Machine-learning estimates, not calculations

* Nb5N6(10-10) [P63/mcm]/HoTl(100) [Pm-3m] stack: ML-r2SCAN+rVV10 work of separation 4.21 J/m²
* WTe2(001) [Pmn21]/Ti6Ge5(011) [Ibam] stack: ML-r2SCAN+rVV10 work of separation 1.26 J/m²
* ScPO4(110) [I41/amd]/KH(100) [Fm-3m] stack: ML-r2SCAN+rVV10 work of separation 0.3 J/m²
* YNi2(100) [Fd-3m]/Cu3NbS4(100) [P-43m] stack: ML-r2SCAN+rVV10 (remark: this method failed a lab check: work of separation) work of separation 1.93 J/m²
* NiAl(110) on a NiGe(210) (MnP type) substrate: ML-r2SCAN+rVV10 (remark: this method has passed no lab check, and failed one on pairs that react) work of separation 2.29 J/m²
* Rh(001) on BeAl2O4(101) (olivine structure): ML-r2SCAN+rVV10 (remark: this method failed a lab check: a work of adhesion's change between two substrates) work of separation 1.91 J/m²
* P63/mmc NiSb(10-10) on Pnma PdSi(011): ML-r2SCAN+rVV10 work of separation 1.54 J/m²
* HoTe(100) [Fm-3m]/Sc2O2S(0001) [P63/mmc] stack: ML-r2SCAN+rVV10 (remark: this method failed a lab check: work of separation) work of separation 0.74 J/m²
* BaI2(101) [Pnma]/Nb2O5(100) [C2/c] stack: ML-r2SCAN+rVV10 work of separation 0.48 J/m²
* Ba(110) on a MgF2(101) (rutile type) substrate: ML-r2SCAN+rVV10 (remark: this method failed a lab check: a work of adhesion's change between two substrates) work of separation 0.56 J/m²
* I4/mmm Ba4As2O(001) on P21 HfZrO4(001) [ferroelectric hafnia (100)]: ML-r2SCAN+rVV10 work of separation 1.01 J/m²
* TaSe3(10-1) [P21/m]/RhSi(100) [P213] stack: ML-r2SCAN+rVV10 work of separation 0.56 J/m²
* LaH2(111) [Fm-3m]/PtAl(111) [P213] stack: ML-r2SCAN+rVV10 work of separation 3.06 J/m²
* Mo(110) [Im-3m]/RuAl(110) [Pm-3m] stack: ML-r2SCAN+rVV10 work of separation 5.01 J/m²
* AlN(10-10) [P63mc]/Nb2O5(001) [C2/c] stack: ML-r2SCAN+rVV10 work of separation 1.1 J/m²
* PrCd(100) [Pm-3m]/HfSi(110) [Pnma] stack: ML-r2SCAN+rVV10 work of separation 2.49 J/m²